props['SrYFeO4']['ML-estimated static permittivity'] = '20.6'
# ML-estimated dielectric constant of BaTi(AsO4)2 (C2/m): 13.6